Neural-network predictions (not calculations):

Nb4InC2Se (space group P-6m2), neutral point defect V_Nb, Nb-rich; ML-DFT (r2SCAN); defect formation energy 1.94 eV